## non-crystalline In2O3-SnO2-ZnO-WO3 (26.5 mol% SnO2, 25.2 mol% ZnO and 15.9 mol% WO3, balance In2O3)
ML-r2SCAN+rVV10 results
remark: a learned potential made the glass
Young's modulus of elasticity: 101 GPa

## hexagonal OsRe2C [#187]
ML-DFT-PBEsol results
K_0: 367 GPa

## monoclinic In2AgAsS2 [#9]
ML-r2SCAN+rVV10 results
effective hole mass: 0.7 m_e

## Al(110) contact to monolayer WSSe (Se side down)
ML-r2SCAN+rVV10 results
work of adhesion W_adh for rigid separation: 0.5 J/m²

## orthorhombic AlRhNiZn4Ge [#25]
ML-DFT (r2SCAN) results
modulus of rigidity: 52 GPa

## Ba2InSbO6 [Fm-3m]
ML-GW (G0W0@r2SCAN) results
estimated E_g: 3.0 eV

## beta-sodium hydrogen sulfate, S_i migration, ion charge: 1, path: the easiest
ML-r2SCAN on a learned potential's paths results
diffusion barrier: 0.6 eV

## orthorhombic N2H8PO3F [#33]
ML-r2SCAN+rVV10 results
effective hole mass: 11 m_e